Mg3Cd2S5 [I-4m2]
functional: ML-hybrid DFT (HSE06)
formation energy per atom: -1.2 eV/atom

monolayer SnS on a Fe(100) electrode
functional: ML-r2SCAN+rVV10 with HSE06 band edges
remark: this method failed a lab check
φ_Bn: 0.8 eV

Ta10W [C2/m]
functional: ML-DFT (r2SCAN)
estimated band-gap energy: 0.0 eV

CsCaSiO3(OH) [P21], (10-1) surface
functional: ML-DFT (r2SCAN)
ionization potential (IP): 4.5 eV

Ba2SiSe4 [Pnma], interstitial Se
functional: ML-hybrid DFT (HSE06)
remark: further charges may be stable
(+1/0) CTL above the VBM: 0.5 eV

Ca24Ru5CO36 [P-3]
functional: ML-hybrid DFT (HSE06)
estimated band-gap energy: 1.4 eV

WTcBr4 [Cmc21], temperature: 300
functional: ML-r2SCAN+rVV10
Tr(κ_L)/3 of the isotopically pure material at 300 K (BTE, r2SCAN functional): 1.2 W/(m·K)

NiPd2Ga3 [P4/mmm]
functional: ML-DFT (r2SCAN)
estimated band-gap energy: 0.0 eV

K3NdSb2O6 [P-3m1]
functional: ML-DFT (r2SCAN)
static ε_r: 9

Sc5HgTl3 [I-42m]
functional: ML-DFT (r2SCAN)
formation energy per atom: -0.4 eV/atom

Pb5S2Br6 [C2/m]
functional: ML-r2SCAN+rVV10
shear modulus G: 10 GPa

P-4m2 Ga2AsP(100) [zincblende (110)] on Pm-3m CsPbF3(100), fit 2
functional: ML-r2SCAN+rVV10
remark: this method failed a lab check
separation work: 0.5 J/m2